Surrogate-model predictions

## monoclinic HfO2 in P21/c, substitutional Na on the Hf site in the first coordination shell of the N_i defect
ML-estimated HSE06 results
remark: shallow levels aren't counted
transition level above valence band (-2/-4): 3.6 eV

## alpha-CaF2, complex of Al at a site normally held by Ca and Y at a site normally held by Ca at nearest-neighbour separation
ML-HSE06 results
remark: shallow levels aren't counted
location of ε(0/-2) above the valence band edge: 9.17 eV

## monoclinic ZrO2, Ag on Zr's site next to interstitial N
surrogate HSE06 results
remark: shallow levels aren't counted
ε(+2/+1) − E_V: 1.01 eV

## Hf0.5Zr0.5O2 in hafnia's polar orthorhombic form, with Hf and Zr in alternate (001) planes, one Zr atom in place of a host O atom in the first coordination shell of one B atom in place of a host Zr atom
ML-HSE06 results
remark: shallow levels aren't counted
transition level above valence band (+3/+1): 3.45 eV

## corundum (Al2O3), complex of Zn substituting for Al and a single K interstitial at nearest-neighbour separation
ML-HSE06 results
remark: shallow levels aren't counted
thermodynamic charge transition level (0/-2) from the valence band: 7.83 eV

## zinc-blende InP, nearest-neighbor pair of Ta substituting for In and B on the In site
surrogate HSE06 results
remark: shallow levels aren't counted
transition level for +2/+1 relative to the VBM: 0.97 eV

## α-quartz SiO2 in P3221, first-neighbour pair formed by the C-on-O substitution and the Cu_Si substitutional defect
ML-HSE06 results
remark: shallow levels aren't counted
transition level above valence band (-1/-2): 5.93 eV

## α-GaN, nearest-neighbour configuration of a single Mo atom replacing Ga and one H atom in an interstitial position
ML-HSE06 results
remark: shallow levels aren't counted
transition level above valence band (+1/0): 2.47 eV

## anatase TiO2, Te_O-Co_i complex
estimated HSE06 results
remark: shallow levels aren't counted
E(+5/+4) − E_VBM: 1.4 eV

## diamond-cubic Ge in Fd-3m, 1NN complex of an extra O atom between lattice sites with Mg substituting for Ge
surrogate HSE06 results
remark: shallow levels aren't counted
thermodynamic charge transition level (0/-2) from the valence band: 0.1 eV

## wurtzite ZnO, Zr on Zn's site next to interstitial Ni
ML-predicted HSE06 results
remark: shallow levels aren't counted
+4/+3 charge-state transition energy above the VBM: 0.21 eV

## rhombohedral LaAlO3, substitutional Ca on the Al sublattice next to Ge substituting for La
ML-estimated HSE06 results
remark: shallow levels aren't counted
-2/-4 level relative to the VBM: 5.13 eV

## 4H-SiC, Al_C-B_Si complex
ML-HSE06 results
remark: shallow levels aren't counted
0/-1 thermodynamic level (from VBM): 1.54 eV

## bixbyite In2O3, Mn_In-Sr_In complex
ML-HSE06 results
remark: shallow levels aren't counted
energy of the 0/-1 transition above the valence band top: 1.95 eV

## rutile SnO2 in P42/mnm, Na at a Sn site paired with a Li_i interstitial
ML-predicted HSE06 results
remark: shallow levels aren't counted
transition level for +1/0 relative to the VBM: 0.36 eV

## BN in F-43m, Sb_B-Ti_B pair
ML-predicted HSE06 results
remark: shallow levels aren't counted
ε(+1/0) above the valence band maximum: 4.07 eV